Every entry in this file is a machine-learned estimate of what the listed functional would return, not a calculated or measured result. Some random noise has been added.

The binding energy of the complex (neutral pair from neutral constituents, energy cost of separating the pair) obtained with ML-predicted DFT-HSE06 for interstitial platinum adjacent to a vacant oxygen site (Pt$_{\mathrm{i}}$–Va$_{\mathrm{O}}$) in rutile SnO$_2$ (No. 136) is 3.0 eV.
Our ML-predicted DFT-r2SCAN estimate of the interfacial dopant segregation energy for Ga on the Si sublattice at the interface of Ni3Ge (Cu3Au type) on Si(111) (remark: an idealized interface) is -0.7 eV.
The best-site segregation energy (interface minus semiconductor interior) for substitutional Al at the interface of V3Si on SiGe(100) (remark: an idealized interface), according to ML-predicted DFT-r2SCAN, is -0.60 eV.
The short answer is that the ML-predicted r2SCAN+rVV10 relaxed work of adhesion for the Bi(0001)/Al-ended 211 MAX-type V2AlC(0001) stack with F at a dose of 6.1e14 cm^-2 between the layers (remark: this method has passed no lab check, and failed one on pairs that react) is about 0.5 J m-2.
The short answer is that the ML-predicted r2SCAN+rVV10 relaxed work of separation for the Mo(110)/X1 oxyorthosilicate-type La2SiO5(100) junction incorporating an amount of Al equivalent to 0.87 ML (remark: this method failed a lab check: a work of adhesion's change between two substrates) is 1.5 J m-2.
